At the ML-DFT (r2SCAN) level, crystalline MoTiC2 on amorphous ZrO2 (remark: a learned potential made the glass; this method failed a lab check) shows a metal gate effective work function of 4.19 eV.